Machine-learning estimates, not calculations

{"formula": "α-quartz SiO2", "sg": "P3221", "case": "interstitial Be next to interstitial F", "xc": "surrogate HSE06", "binding energy (positive if they attract) (between neutral defects) [eV]": 3.86}
{"formula": "monoclinic HfO2", "case": "Nb substituting for Hf with the Co_i defect as its nearest neighbour", "xc": "ML-estimated HSE06", "stabilization energy of the pair in Nb_Hf(+1) + Co_i(+2) → Nb_Hf–Co_i(+3) [eV]": -0.43}